Approximate values from a learned model for known or invented materials (not simulated directly)

Compound	Method	Density [g/cc]
amorphous Ge44As13Si9Se27S7	an ML model of a learned potential	4.32
amorphous Al47Si36Sr17 oxynitride with 15% N	an ML model of a learned potential	3.06
non-crystalline Sb₆₀Se₃₃S₇	an ML model of a learned potential	5.54
amorphous Si58Y42 oxide	an ML model of a learned potential	3.55
amorphous Si47Y30Mg23 oxide	an ML model of a learned potential	3.45
non-crystalline Ga₂₅As₁₇S₅₈	an ML model of a learned potential	3.22
amorphous Si55La40Al5 oxynitride with 10% N	an ML model of a learned potential	4.24
non-crystalline Ga₂₂Sb₁₆S₅₅Se₇	an ML model of a learned potential	3.81
amorphous S56Ta23Mg21 oxide	an ML model of a learned potential	3.94
amorphous Sb18As7Te44S31	an ML model of a learned potential	4.95
non-crystalline Bi₃₁S₆₉	an ML model of a learned potential	4.04
non-crystalline 86.4SiO₂–13.6Ta₂O₅ (mol%)	an ML model of a learned potential	3.36
amorphous Ga38Sb5As12Se45	an ML model of a learned potential	4.72
non-crystalline As₂₄Sb₆S₇₀	an ML model of a learned potential	2.90
non-crystalline Sb₂₇As₄₆S₂₇	an ML model of a learned potential	4.57
non-crystalline Ge₄₇Si₁₁Se₃₃Te₉	an ML model of a learned potential	4.48
non-crystalline Ge₀.₈₅Al₀.₁₅O₁.₃₅₃N₀.₃₈₂	an ML model of a learned potential	3.59
non-crystalline Sb₂₂Ga₁₁S₅₅Se₁₂	an ML model of a learned potential	3.94
amorphous La69Si31 oxide	an ML model of a learned potential	5.30
non-crystalline Ge₄₄S₂₉Se₂₇	an ML model of a learned potential	3.94
amorphous Si40Sc23Ti18Al19 oxide	an ML model of a learned potential	2.91
non-crystalline 62.1SiO₂–19.3Y₂O₃–18.6Al₂O₃ (mol%)	an ML model of a learned potential	3.28
non-crystalline Sb₁₆As₈Te₇₆	an ML model of a learned potential	5.95
amorphous Si24Ga11Se65	an ML model of a learned potential	3.46